Within ML-HSE06, Hf2 O7 Pt1 Rb4 (F-43m) is found to have an estimated energy gap of 3.68 eV.
Bi1 Ga1 Li2 Se4 (I-4) was studied in ML-HSE06, where its estimated energy gap equals 2.18 eV.
Ca2 Ga1 N4 Sb1 (Pc) was studied in ML-DD-RSH-CAM with spin-orbit coupling, where its estimated energy gap equals 3.50 eV.
Within an ML model of an optimally tuned hybrid with spin-orbit coupling, Cs1 O7 P2 Yb1 (P2_1/c) is found to have an estimated energy gap of 7.07 eV.
Within ML-HSE06, Ag2 As1 Ca2 O6 (C2/m) is found to have an estimated energy gap of 0.00 eV.
KAt·2H2O (P-1) was studied in ML-HSE06, where its estimated energy gap equals 4.05 eV.
Be1 Cd4 In2 Te8 (I-4m2) was studied in ML-HSE06, where its estimated energy gap equals 1.63 eV.
Cr1 Mo1 Nb1 O6 (C2/c) was studied in ML-HSE06, where its estimated energy gap equals 1.23 eV.
Within ML-HSE06, H10 Nb2 O1 Te9 (P-1) is found to have an estimated energy gap of 1.01 eV.
Li2Y3AgSn3 (Pmma) was studied in ML-HSE06, where its estimated energy gap equals 0.00 eV.
Within ML-DD-RSH-CAM with spin-orbit coupling, Al3 As2 Ga1 Sb2 (I-42m) is found to have an estimated energy gap of 1.48 eV.
Ga1 Nd3 O6 (Cmc2_1) was studied in ML-HSE06 (remark: 4f levels left out), where its estimated energy gap equals 5.32 eV.
Au6 Ca2 Mg1 O4 S8 (I4_1/a) was studied in ML-HSE06, where its estimated energy gap equals 2.00 eV.
Ba1 Br6 Hf1 (P-31m) was studied in ML-HSE06, where its estimated energy gap equals 4.11 eV.
Within ML-HSE06, F5 Rb1 Zr1 (Cmce) is found to have an estimated energy gap of 8.35 eV.
Within ML-HSE06, CuWNO6 (P21/c) is found to have an estimated energy gap of 2.44 eV.
Mn2 O5 Sb2 Sc2 Sr3 (I4/mmm) was studied in ML-HSE06, where its estimated energy gap equals 0.95 eV.
Co1 O4 Rh1 Zn1 (P4_122) was studied in ML-HSE06, where its estimated energy gap equals 2.81 eV.
Ag1 Sc1 Se2 (P2_1/m) was studied in ML-HSE06, where its estimated energy gap equals 1.69 eV.
Within ML-HSE06, Cu1 Fe10 H32 N2 O14 P4 (P-1) is found to have an estimated energy gap of 2.54 eV.
Zn2S3 (P21/m) was studied in ML-HSE06, where its estimated energy gap equals 2.36 eV.
Ag1 S2 Y1 (I4_1md) was studied in ML-HSE06, where its estimated energy gap equals 1.78 eV.
Within ML-HSE06, Li3Al2GaH12 (Pm) is found to have an estimated energy gap of 5.02 eV.
La1 Mg4 Tl2 (P4_2/mnm) was studied in ML-HSE06, where its estimated energy gap equals 0.00 eV.
Ga6 Se1 Te5 (Cmc2_1) was studied in ML-HSE06, where its estimated energy gap equals 1.29 eV.
Ba2SrCr2O6 (P21/c) was studied in ML-HSE06, where its estimated energy gap equals 3.40 eV.
Within ML-HSE06, Cu1 Ga2 In1 Pt2 Zr3 (P-3) is found to have an estimated energy gap of 0.00 eV.
As2 Mn2 O8 Sn1 (R-3) was studied in ML-HSE06, where its estimated energy gap equals 2.58 eV.
Bi1 K3 S3 (P2_13) was studied in ML-HSE06, where its estimated energy gap equals 3.41 eV.
Ca1 O7 W2 (Ibam) was studied in ML-PBE0, where its estimated energy gap equals 4.78 eV.
Within ML-HSE06, Be1 Ga1 Na1 S3 (C222) is found to have an estimated energy gap of 3.99 eV.
Within ML-DD-RSH-CAM with spin-orbit coupling, AgGeSiAs3 (Cc) is found to have an estimated energy gap of 0.29 eV.